Estimated by a model fitted to DFT

At the ML-predicted HSE06 level, an interstitial F atom with one N atom in an interstitial position as its nearest neighbour in 4H-SiC shows a fixed-charge binding energy (q = 0) of 1.81 eV.
At the estimated HSE06 level, F on the O sublattice adjacent to the C-on-La substitution in rhombohedral LaAlO3 (R-3c) shows a binding energy (positive if they attract) (C_La(+3) + F_O(+1) → C_La–F_O(+4)) of 0.14 eV.
At the ML-predicted HSE06 level, a complex of substitutional Sr on the Hf sublattice and Ti substituting for Hf in HfZrO4 (Pc) (an ordered alloy) shows a binding energy for Sr_Hf(0) + Ti_Hf(0) → Sr_Hf–Ti_Hf(0) of 0.69 eV.
According to ML-predicted HSE06, a single Cl interstitial directly beside the V_In defect in zinc-blende InP (F-43m) has a charge-neutral pair binding energy of 2.22 eV.
According to ML-HSE06, Li on Si's site next to Sc on Si's site in β-Si3N4 has a binding energy (positive if they attract) (Li_Si(0) + Sc_Si(0) → Li_Si–Sc_Si(0)) of 1.23 eV.
According to ML-estimated HSE06 hybrid DFT, oxygen-site sulfur paired with vanadium at an interstitial site in tetragonal O<sub>3</sub>SrTi (I4/mcm) has a binding energy E<sub>b</sub> for (S<sub>O</sub>-vanadium<sub>i</sub>)<sup>2+</sup> formed from S<sub>O</sub><sup>0</sup> + vanadium<sub>i</sub><sup>2+</sup> (energy cost of separating the pair) of 0.1 eV.
According to ML-HSE06, the first-neighbour pair formed by the Re_Hf substitutional defect and Sn substituting for Hf in monoclinic HfO2 (P21/c) has a neutral-state association energy of 0.01 eV.
According to surrogate HSE06, a vacant silicon site neighboring a vanadium-for-germanium substitution in zinc-blende Si0.5Ge0.5 (an ordered alloy) has a binding energy for (vanadium_Ge-Va_Si)^+1 from vanadium_Ge^+1 + Va_Si^0 (positive means attraction) of 0.86 eV.
At the surrogate HSE06 level, Bi substituting for C immediately neighbouring the Mg_C substitutional defect in cubic diamond (C) shows a binding energy evaluated at the conduction band's bottom of 1.22 eV.
At the ML-predicted HSE06 level, an interstitial Na atom immediately neighbouring Li substituting for Zn in zinc-blende ZnSe shows a binding energy (Fermi level at the valence band's top) of 0.58 eV.
According to ML-predicted HSE06, one Si atom in place of a host Al atom as a nearest neighbour of the I_O substitutional defect in corundum (Al2O3) has a binding energy of the neutral pair of 3.07 eV.
At the surrogate HSE06 level, an oxygen vacancy paired with a carbon atom at an interstitial site in anatase TiO2 (I41/amd) shows a binding energy in the neutral charge state of 1.26 eV.
According to ML-predicted HSE06, the first-neighbour pair formed by one P atom in place of a host Te atom and La on the Zn sublattice in zinc-blende ZnTe has a binding energy (positive if they attract) (La_Zn(+1) + P_Te(-1) → La_Zn–P_Te(0)) of 0.64 eV.
According to ML-HSE06, the F_N-Ge_Si complex in sinoite (Si2N2O) has a neutral binding energy of 1.41 eV.
At the ML-estimated HSE06 level, the Te-on-P substitution immediately neighbouring Hf substituting for Ga in zinc-blende GaP shows an energy released by the reaction Hf_Ga(+1) + Te_P(+1) → Hf_Ga–Te_P(+2) of -0.44 eV.
According to surrogate HSE06, scandium replacing a cadmium atom next to a cadmium vacancy in cubic CdTe has a complex binding energy, Sc_Cd(+1) + v_Cd(0) → Sc_Cd–v_Cd(+1) of 0.2 eV.